Estimated by a model fitted to DFT

estimated r²SCAN+rVV10 run on face-centered cubic Ag (111) on InSe (0001) [P6_3/mmc] (remark: this method failed a lab check: work of separation) finished: ideal work of separation (W_sep) = 0.6 J/m2
estimated r²SCAN+rVV10 run on rock-salt ThGe (100) on tetragonal TaRu (101) finished: ideal work of separation (W_sep) = 3.1 J/m2
estimated r²SCAN+rVV10 run on hexagonal Co (0001) on cubic Cs2PtCl6 (111) (remark: this method failed a lab check: work of separation) finished: ideal work of separation (W_sep) = 0.7 J/m2
estimated r²SCAN+rVV10 run on body-centered cubic Na (110) on HfO2 (011) [Pbca] (remark: this method failed a lab check: work of separation) finished: ideal work of separation (W_sep) = 1.1 J/m2